Surrogate-model predictions

{"formula": "Y(0001) bonded to YVO4(110) (zircon structure)", "xc": "ML-estimated r²SCAN+rVV10", "remark": "this method failed a lab check: a work of adhesion's change between two substrates", "separation work [J m-2]": 2.17}
{"formula": "film of hexagonal Cd(10-11) on orthorhombic SrCaGe(001)", "xc": "ML-estimated r²SCAN+rVV10", "remark": "this method failed a lab check: work of separation", "ideal work of separation (W_sep) [J m-2]": 1.3}
{"formula": "La(001) bonded to Ni2B(112) (CuAl2 structure)", "xc": "ML-estimated r²SCAN+rVV10", "remark": "this method has passed no lab check, and failed one on pairs that react", "separation work [J m-2]": 3.76}
{"formula": "Pm-3m TiTc(100) on P4/nmm InBi(001)", "xc": "ML-estimated r²SCAN+rVV10", "ideal work of separation (W_sep) [J m-2]": 2.54}
{"formula": "film of trigonal ZrTe2(0001) on cubic LuRh2(110)", "xc": "ML-estimated r²SCAN+rVV10", "ideal work of separation (W_sep) [J m-2]": 1.65}
{"formula": "film of WC-type ZrTe(10-11) on β-Ta2N(10-10)", "xc": "ML-estimated r²SCAN+rVV10", "ideal work of separation (W_sep) [J m-2]": 3.39}
{"formula": "film of fcc Co(100) on tetragonal Pd4S(110)", "xc": "ML-estimated r²SCAN+rVV10", "ideal work of separation (W_sep) [J m-2]": 3.5}
{"formula": "film of cubic Ca(111) on tetragonal CuInS2(101)", "xc": "ML-estimated r²SCAN+rVV10", "remark": "this method failed a lab check: work of separation", "ideal work of separation (W_sep) [J m-2]": 2.22}
{"formula": "film of α-MoB(001) on cubic HfC(100)", "xc": "ML-estimated r²SCAN+rVV10", "ideal work of separation (W_sep) [J m-2]": 3.04}
{"formula": "film of monoclinic Al2O3(100) on tetragonal BaCu2O2(001)", "xc": "ML-estimated r²SCAN+rVV10", "ideal work of separation (W_sep) [J m-2]": 0.91}
{"formula": "Os(0001) on NaF(110) (rock salt structure)", "xc": "ML-estimated r²SCAN+rVV10", "remark": "this method failed a lab check: a work of adhesion's change between two substrates", "separation work [J m-2]": 0.6}
{"formula": "film of rhombohedral RbHoS2(0001) on triclinic Fe3Al2Si3(001)", "xc": "ML-estimated r²SCAN+rVV10", "ideal work of separation (W_sep) [J m-2]": 0.44}
{"formula": "Cmcm NbB(010) on P213 RuSi(110)", "xc": "ML-estimated r²SCAN+rVV10", "remark": "this method failed a lab check: work of separation", "ideal work of separation (W_sep) [J m-2]": 4.77}
{"formula": "film of hexagonal MgB2(10-10) on cubic CsAu(110)", "xc": "ML-estimated r²SCAN+rVV10", "remark": "this method failed a lab check: work of separation", "ideal work of separation (W_sep) [J m-2]": 1.24}
{"formula": "film of cubic AlSb(110) on rhombohedral RbHoS2(10-14)", "xc": "ML-estimated r²SCAN+rVV10", "ideal work of separation (W_sep) [J m-2]": 0.47}
{"formula": "film of hexagonal Tm(10-11) on hexagonal SrPd5(10-10)", "xc": "ML-estimated r²SCAN+rVV10", "ideal work of separation (W_sep) [J m-2]": 4.39}
{"formula": "film of orthorhombic TiSi(001) on hexagonal Re(0001)", "xc": "ML-estimated r²SCAN+rVV10", "ideal work of separation (W_sep) [J m-2]": 4.25}
{"formula": "film of cubic Si(110) on chalcopyrite AgGaTe2(101)", "xc": "ML-estimated r²SCAN+rVV10", "ideal work of separation (W_sep) [J m-2]": 1.39}
{"formula": "Ir(001) on GeO2(101) (rutile structure)", "xc": "ML-estimated r²SCAN+rVV10", "remark": "this method failed a lab check: a work of adhesion's change between two substrates", "separation work [J m-2]": 2.07}
{"formula": "C2 Ni5Ge3(100) on Fm-3m VN(100)", "xc": "ML-estimated r²SCAN+rVV10", "ideal work of separation (W_sep) [J m-2]": 2.43}
{"formula": "film of tetragonal Ti2N(111) on orthorhombic V6Si5(110)", "xc": "ML-estimated r²SCAN+rVV10", "ideal work of separation (W_sep) [J m-2]": 3.91}
{"formula": "film of α-Al(111) on cubic Ca(111)", "xc": "ML-estimated r²SCAN+rVV10", "ideal work of separation (W_sep) [J m-2]": 1.62}
{"formula": "film of columbite CaNb2O6(100) on cubic K2SiF6(110)", "xc": "ML-estimated r²SCAN+rVV10", "ideal work of separation (W_sep) [J m-2]": 0.5}
{"formula": "film of WC-type MoP(10-11) on cubic YbHg(110)", "xc": "ML-estimated r²SCAN+rVV10", "ideal work of separation (W_sep) [J m-2]": 2.69}
{"formula": "film of rhombohedral CdCl2(0001) on monoclinic Y2Si2O7(110)", "xc": "ML-estimated r²SCAN+rVV10", "ideal work of separation (W_sep) [J m-2]": 0.46}
{"formula": "film of cubic YIr2(100) on α-Pt2Si(112)", "xc": "ML-estimated r²SCAN+rVV10", "ideal work of separation (W_sep) [J m-2]": 3.9}
{"formula": "film of face-centered cubic Ag(110) on hexagonal V2AlC(0001)", "xc": "ML-estimated r²SCAN+rVV10", "ideal work of separation (W_sep) [J m-2]": 2.84}
{"formula": "film of tetragonal TiAlN2(110) [rock salt (100)] on zinc-blende ZnTe(110)", "xc": "ML-estimated r²SCAN+rVV10", "remark": "this method failed a lab check: work of separation", "ideal work of separation (W_sep) [J m-2]": 0.48}
{"formula": "Zn(0001) bonded to NiGe(111) (MnP structure)", "xc": "ML-estimated r²SCAN+rVV10", "remark": "this method has passed no lab check, and failed one on pairs that react", "separation work [J m-2]": 1.38}
{"formula": "film of orthorhombic CaAg(010) on orthorhombic AgCu2PS4(010)", "xc": "ML-estimated r²SCAN+rVV10", "remark": "this method failed a lab check: work of separation", "ideal work of separation (W_sep) [J m-2]": 1.73}
{"formula": "Ibam V6Si5(011) on Pnma Co2Si(101)", "xc": "ML-estimated r²SCAN+rVV10", "ideal work of separation (W_sep) [J m-2]": 4.71}
{"formula": "Ce(001) on TiSi2(010) (C49 structure)", "xc": "ML-estimated r²SCAN+rVV10", "remark": "this method has passed no lab check, and failed one on pairs that react", "separation work [J m-2]": 2.74}